Machine-learning estimates, not calculations

| Formula | Method | Remark | Result |
|---|---|---|---|
| film of cubic GaP(110) on cubic BaF2(110) | estimated r2SCAN+rVV10 | - | separation work 0.4 J/m2 |
| film of AlB2-type ThNi2(10-11) on bcc Li(100) | estimated r2SCAN+rVV10 | - | separation work 1.48 J/m2 |
| film of rhombohedral PdCoO2(0001) on cubic NaCl(100) | estimated r2SCAN+rVV10 | this method failed a lab check: work of separation | separation work 0.99 J/m2 |
| Ni(111) coating on O-terminated PdCoO2(0001) | estimated r2SCAN+rVV10 | this method has passed no lab check, and failed one on pairs that react | ideal work of separation (W_sep) 3.68 J/m2 |
| I-42d CdSiAs2(101) on F-43m LiAlSi(110) | estimated r2SCAN+rVV10 | - | separation work 0.88 J/m2 |
| film of tetragonal Pd4S(001) on ferroelectric orthorhombic ZrO2(100) | estimated r2SCAN+rVV10 | this method failed a lab check: work of separation | separation work 1.43 J/m2 |
| P6/mmm MgB2(10-10) on Cmcm CaTi2O4(010) | estimated r2SCAN+rVV10 | - | separation work 3.51 J/m2 |
| CuPd(110) coating on Ni2B(112) | estimated r2SCAN+rVV10 | this method has passed no lab check, and failed one on pairs that react | ideal work of separation (W_sep) 3.85 J/m2 |
| film of hexagonal Hf(0001) on rhombohedral Ba3As2O8(0001) | estimated r2SCAN+rVV10 | this method failed a lab check: work of separation | separation work 0.57 J/m2 |
| film of tetragonal Ti3Ge(110) on rhombohedral Ge4As2Te7(0001) | estimated r2SCAN+rVV10 | this method failed a lab check: work of separation | separation work 1.75 J/m2 |
| film of orthorhombic CaTi2O4(001) on CrB-type TaB(010) | estimated r2SCAN+rVV10 | - | separation work 3.19 J/m2 |
| Fm-3m Pd(110) on Fm-3m Cs2TeBr6(111) | estimated r2SCAN+rVV10 | this method failed a lab check: work of separation | separation work 0.78 J/m2 |
| film of monoclinic Nb6C5(110) on Heusler Co2MnSn(111) | estimated r2SCAN+rVV10 | - | separation work 4.44 J/m2 |
| Cmcm YGe3(010) on Pm-3m CoGa(110) | estimated r2SCAN+rVV10 | - | separation work 2.84 J/m2 |
| film of orthorhombic CaTi2O4(001) on hexagonal NbN(10-10) | estimated r2SCAN+rVV10 | - | separation work 2.18 J/m2 |
| Cr(110) coating on Si-terminated RuSi(111) | estimated r2SCAN+rVV10 | this method has passed no lab check, and failed one on pairs that react | ideal work of separation (W_sep) 3.78 J/m2 |